Estimated by a model fitted to DFT

Crystal  Symmetry  System  Functional  Remark  Result
germanium  -  tin replacing a germanium atom beside iodine substituting for germanium  ML-predicted HSE06  shallow levels aren't counted  ε(+2/+1) − E_V 0.39 eV
α-Al2O3  -  La_Al-Ta_Al complex  ML-predicted HSE06  shallow levels aren't counted  thermodynamic charge transition level (+1/0) from the valence band 5.8 eV
C-type Y2O3  -  complex of F occupying one O site and Mo occupying one Y site at nearest-neighbour separation  surrogate HSE06  shallow levels aren't counted  thermodynamic charge transition level (0/-1) from the valence band 4.96 eV
β-Ga2O3  C2/m  one La atom in place of a host Ga atom in the first coordination shell of the C_O substitutional defect  ML-HSE06  shallow levels aren't counted  -1/-2 thermodynamic level (from VBM) 3.95 eV